Learned estimates of DFT results (not first-principles results)

TlKAs₂Se₆ (space group P-1); ML-r²SCAN; rigidity modulus: 6.1 GPa
Ti₅C₃ (space group P6₃/mcm); ML-r²SCAN; K_0: 195 GPa
In₃LuPb₂O₈ (space group Pn-3m); ML-r²SCAN; low-frequency dielectric constant: 19.2
AgPdYLa (space group Amm2); ML-r²SCAN; formation energy from the elements: -0.57 eV/atom
amorphous SiO2/HfO2 with an oxide layer of 75% B and 25% Sm; ML-r²SCAN (remark: a learned potential made the glass; this method failed a lab check; the HfO2 is largely crystalline); threshold voltage shift: -0.273 V
NbH2 on InAlAs2(110); ML-r²SCAN with HSE06 band edges (remark: this method failed a lab check); electron injection barrier: 0.39 eV
YKFr₂I₆ (space group Fm-3m); ML-r²SCAN+rVV10; average electron effective mass: 1.44 m_0
interface of In₀.₇₅Ga₀.₂₅As with Hg₀.₀₆₂₅Zn₀.₉₃₇₅S₀.₄₃₇₅Se₀.₃₇₅Te₀.₁₈₇₅, (001) orientation, at the in-plane lattice constant of GaAs; ML-HSE06 + spin-orbit coupling (remark: this method failed a lab check); VBO (In₀.₇₅Ga₀.₂₅As − Hg₀.₀₆₂₅Zn₀.₉₃₇₅S₀.₄₃₇₅Se₀.₃₇₅Te₀.₁₈₇₅): 0.91 eV
InB₁₅As₈P₈ (space group C2); ML-r²SCAN, without spin-orbit coupling, averaged at 300 K, over all directions; mean hole effective mass m_h*: 0.38 m_0
Pt₂Ni (space group Pnma); ML-r²SCAN; K_0: 236 GPa
P₁₀H₁₆F₂N₄O₈ (space group P-1); ML-HSE06; predicted band-gap energy: 6.16 eV
amorphous Ge72Si14S14; ML-r²SCAN with HSE06's shift (remark: a learned potential made the glass; this method failed a lab check); predicted Tauc gap energy E_T: 0.63 eV
VPd4Pt4 (space group I4/mmm), neutral V vacancy, V-rich; ML-r²SCAN; formation enthalpy: 3.14 eV
a-As₃₆Ge₃₀Te₃₄; ML-r²SCAN+rVV10 (remark: a learned potential made the glass); volumetric mass density: 5.22 g/cm^3
Sn₂LiBr₅ (space group Cc); ML-r²SCAN+rVV10; K_0: 14.3 GPa
MnCO₅ (space group P1); ML-r²SCAN+U+rVV10; predicted band-gap energy: 1.32 eV